Crystal & Symmetry & Case & Functional & Remark & Result \\
\hline
RbAsO2 (rubidium metaarsenite) & P3221, #154 & - & ML-r²SCAN & - & electron effective mass m* 1.65 m₀ \\
Pd2Ga/gallium arsenide (001) interface & - & - & ML-r²SCAN & - & interface energy per unit area 0.94 J/m² \\
SrZn2Si & R-3m, #166 & (11-26) surface & ML-r²SCAN & - & workfunction 3.35 eV \\
Si32.1Zn11.3O19.3N37.4 glass & - & - & ML-r²SCAN & a learned potential made the glass & static dielectric constant 8.8 \\